Estimates, from a fitted model

Each compound, then its ML-estimated band gap [eV]
Ca3W0.6Mo0.4N4: 2.55
NiSn2(SN)2: 1.15
Ag0.3Rb0.7LiSe: 2.74
Cs2Hg3Te4: 1.82
Dy3YS6: 2.27
Sr2La6Ag8SO14: 2.87
RbTb2AgS4 (Cmcm): 2.22
BaCu2Sn0.89Ge0.11Se4: 1.61
Fe0.9Co0.1S: 0.61
Mg1.96Al0.04Si: 0.86
PbCuTeF: 1.21
V0.84Fe0.133Ga0.057Al0.03O2: 1.37
RbSm0.7Nb0.3As2Se6: 1.49
YSeN0.75B0.25O2: 2.86
Al4SiC3.95H0.05 (P63mc): 2.51
K2ZnO2: 3.73